Surrogate-model predictions

1. HfSiO4 in I41/amd, one C atom in place of a host O atom adjacent to an interstitial O atom: ML-HSE06 (remark: shallow levels aren't counted) energy of the +2/+1 transition above the valence band top 3.08 eV
2. zincite (ZnO), 1NN complex of Sc occupying one Zn site with an empty Zn lattice site: ML-HSE06 (remark: shallow levels aren't counted) 0/-1 level relative to the VBM 0.69 eV
3. diamond, Be on C's site next to Nb on C's site: estimated HSE06 (remark: shallow levels aren't counted) position of the 0/-1 level above the VBM 2.35 eV
4. wurtzite GaN in P63mc, 1NN complex of Se occupying one N site with Ga at an interstitial site: estimated HSE06 (remark: shallow levels aren't counted) energy of the +2/+1 transition above the valence band top 3.06 eV
5. diamond-cubic Ge, nearest-neighbor pair of Au at a Ge site and Au substituting for Ge: surrogate HSE06 (remark: shallow levels aren't counted) ε(-1/-2) − E_V 0.51 eV
6. molybdenite (MoS2) in P63/mmc, O on the S site next to an extra, interstitial Ni atom: ML-predicted HSE06 (remark: shallow levels aren't counted) ε(+1/0) above the valence band maximum 0.71 eV
7. α-quartz SiO2, first-neighbour pair formed by a single P atom replacing Si and the Na interstitial: ML-HSE06 (remark: shallow levels aren't counted) ε(0/-2) referenced to the valence band edge 7.5 eV
8. zinc-blende ZnS, C_S-Sn_Zn pair: surrogate HSE06 (remark: shallow levels aren't counted) +2/+1 thermodynamic level (from VBM) 0.13 eV
9. rutile SnO2, K in place of one Sn atom beside Ge on the Sn site: ML-HSE06 (remark: shallow levels aren't counted) thermodynamic +2/+1 level above the valence band 0.14 eV
10. ferroelectric orthorhombic HfO2, Re at a Hf site paired with Sr in place of one Hf atom: ML-predicted HSE06 (remark: shallow levels aren't counted) thermodynamic -5/-6 level above the valence band 5.81 eV
11. 4H-SiC, B on Si's site next to Lu on Si's site: ML-estimated HSE06 (remark: shallow levels aren't counted) transition level above valence band (-1/-2) 1.7 eV
12. zinc-blende SiGe in F-43m, single F interstitial next to one Re atom in place of a host Si atom, an ordered alloy: ML-HSE06 (remark: shallow levels aren't counted) thermodynamic charge transition level (0/-1) from the valence band 0.88 eV
13. zinc-blende GaAs, nearest-neighbor pair of a Co interstitial and F at an As site: ML-predicted HSE06 (remark: shallow levels aren't counted) ε(+3/+1) referenced to the valence band edge 0.23 eV
14. rutile GeO2 in P42/mnm, Sr on Ge's site next to a vacancy of Ge: surrogate HSE06 (remark: shallow levels aren't counted) -1/-2 level, VBM-referenced 1.84 eV
15. periclase (MgO), As occupying one Mg site and Ti at a site normally held by Mg on neighbouring sites: surrogate HSE06 (remark: shallow levels aren't counted) thermodynamic charge transition level (+1/0) from the valence band 4.32 eV
16. monoclinic Ga2O3, interstitial O and interstitial C side by side: ML-HSE06 (remark: shallow levels aren't counted) -1/-2 ionization level above the VBM 4.16 eV